Formula	Symmetry	System	Method	Remark	Result
chromium dinitride	I-42d	N-site Si (SiN)	ML-r2SCAN with HSE06 band edges	further charges may be stable	ε(0/-) − E_v 0.9 eV
Ac8 Ba4 Co3 N12 Ni3	P4_2/mcm	-	ML-r2SCAN	-	predicted E_gap 0.0 eV
KAgPt3Se4	P21/c	-	ML-HSE06	-	predicted E_gap 1.3 eV
As1 O3 Y1	R-3	-	ML-r2SCAN	-	electron band mass 1.4 m0
In1 Na3 P4 Sr3	P6_3mc	-	ML-r2SCAN+rVV10	without LO-TO splitting	highest optical phonon frequency at Γ 300 cm^-1
GaAsP (25% P)/Ge grown on Ge(001)	-	-	ML-HSE06 + SOC	this method failed a lab check	conduction band offset (second layer relative to the first layer) -0.1 eV
Be6 O4 S3 Se1 Sr2	P2_1/c	-	ML-r2SCAN and r2SCAN+rVV10	-	ε(0) 9
(121) Ba16 F8 Fe7 O24 Sc1 surface	Pnnm	from the bulk band edges	ML-HSE06	-	valence band maximum below the vacuum level 4.0 eV
I41/amd Sn(110) on P-421m BaTe3(100)	-	-	ML-r2SCAN+rVV10	this method failed a lab check	work of separation (WoS) 0.7 J m⁻²
Al1 La5 S4	I4/m	-	ML-r2SCAN	-	intrinsic resistivity at 300 K 35 μΩ-cm
Ta3Re3C4	P63mc	(30-31) surface	ML-r2SCAN	-	surface formation energy 2.8 J m⁻²
ZnTe/In0.5625Ga0.4375As0.5Sb0.5 grown on InP(110)	-	-	ML-HSE06 + SOC	this method failed a lab check	valence band offset (first layer relative to the second layer) -0.6 eV